Estimates, from a fitted model

# ML-estimated bulk modulus [GPa]; ML-estimated total thermal conductivity [W/(m K)]; ML-estimated highest zone-centre phonon frequency [meV]; ML-estimated average atomic volume [Å³]; ML-estimated Young's modulus [GPa]
Te₂Pd₀.₄₄Au₀.₅₆ is 50.1, 1.44, 21.8, 26.0, 60
TbGaO₃ [Pnma, No. 62] is 189, 5.7, 84.1, 11.17, 239
ScBa₂GaO₅ is 107, 2.30, 92.2, 15.78, 133
ScTa₂ is 124, 15.1, 30.0, 20.1, 110
V2PtO6 [Pmna] is 86, 7.2, 110, 11.70, 111
K₇In₅O₂ is 20.6, 0.96, 38.5, 31.5, 25.3
SnCl₄ [Pa3̄, No. 205] is 7.8, 1.14, 51.3, 31.8, 11.5
Al₅CuS₈ is 95, 2.80, 60.8, 17.71, 110
Sr₂FeReO₆ is 174, 2.91, 89.5, 12.33, 160
WPd is 266, 43.2, 26.9, 14.99, 321
Ti(NiO₂)₂ is 184, 6.1, 91.6, 10.27, 198
Os₂Pb₂O₇ is 149, 3.48, 83.4, 13.27, 173
Cd₂GeSe₄ [Pnma, No. 62] is 40.0, 1.19, 35.6, 26.3, 44.6
YBMo₃ is 184, 24.2, 65.2, 15.92, 224
Zn₀.₈₂₈₇Sc₀.₁₄₆₂Al₀.₁₀₂Si₀.₉₂₂O₂.₉₇₄ is 134, 3.21, 132, 11.38, 152
CeV₂Co₂Ir₂ is 199, 3.34, 38.2, 14.79, 176